Estimates for ideal, clean interfaces

the LaRh (010)/LaMg (111) interface was studied in estimated r2SCAN+rVV10, where its work of separation equals 1.5 J/m^2. Within estimated r2SCAN+rVV10, the TiSi2 (010) (Cmcm)/NaInSe2 (10-14) interface (remark: this method failed a lab check: work of separation) is found to have a work of separation of 1.4 J/m^2. the Co2MnSn (100)/V2GaC (0001) interface was studied in estimated r2SCAN+rVV10, where its work of separation equals 5.2 J/m^2. Within estimated r2SCAN+rVV10, the Ni3C (01-12)/Cr3C (001) interface is found to have a work of separation of 5 J/m^2. P21/c MoO2(010) on P63mc BeO(0001)B was studied in estimated r2SCAN+rVV10 (remark: this method failed a lab check: work of separation), where its work of separation equals 1.3 J/m^2. I4/mmm In(101) on P63/mmc Mg(0001) was studied in estimated r2SCAN+rVV10, where its work of separation equals 1.1 J/m^2. Within estimated r2SCAN+rVV10, the NbGe2 (0001)/bcc W (110) interface is found to have a work of separation of 4.5 J/m^2. Within estimated r2SCAN+rVV10, Im-3m Ta(111) on R-3m RbTbS2(10-14) (remark: this method failed a lab check: work of separation) is found to have a work of separation of 1.8 J/m^2. Within estimated r2SCAN+rVV10, the LaB6 (111)/AlTi4N3 (0001) interface is found to have a work of separation of 4 J/m^2. Within estimated r2SCAN+rVV10, Sc(0001) on TiSi2(010) (C49 structure) (remark: this method has passed no lab check, and failed one on pairs that react) is found to have a work of separation of 3.3 J/m^2. the YZn (110)/Sr3GeO (100) interface was studied in estimated r2SCAN+rVV10 (remark: this method failed a lab check: work of separation), where its work of separation equals 1 J/m^2. Within estimated r2SCAN+rVV10, the ZnPtF6 (01-12)/BAs (110) interface is found to have a work of separation of 1.1 J/m^2. the BaCu2S2 (001)/LaCuOSe (101) interface was studied in estimated r2SCAN+rVV10, where its work of separation equals 1.4 J/m^2. Pm-3m NdCd(100) on Pm-3m ScAl3(100) was studied in estimated r2SCAN+rVV10, where its work of separation equals 2.2 J/m^2. Within estimated r2SCAN+rVV10, the BeO (10-10)/InBr (010) interface is found to have a work of separation of 0.4 J/m^2. Within estimated r2SCAN+rVV10, the WC (11-20)/YB4 (100) interface is found to have a work of separation of 2.8 J/m^2.